Estimates, from a fitted model

# ML-estimated band gap [eV]; ML-estimated Young's modulus [GPa]; ML-estimated high-frequency dielectric constant; ML-estimated highest optical mode frequency [THz]; ML-estimated bulk modulus [GPa]
K$_{2}$Ir(IO$_{3}$)$_{6}$ is 2.22 39.3 4.0 25.3 29.2
ScTe0.9Se0.1S3 is 1.57 51 7.5 11.9 37.8
GdMoO$_{4}$Br is 2.93 66 4.0 26.1 61
Sr$_{2}$CoO$_{2}$Cl$_{0.05}$Br$_{1.95}$ is 2.97 70 3.8 15.7 50
CsSnCl0.48Br2.52 (Pm-3m) is 1.99 24.2 5.4 2.90 19.0
Ag$_{0.85}$Cs$_{0.15}$H$_{4}$CSN$_{2}$Cl is 4.02 16.6 3.2 101 14.2
RbPSe2 is 1.99 19.7 4.8 12.9 14.8
Be$_{0.41}$Zn$_{0.59}$O is 4.65 185 3.3 24.6 162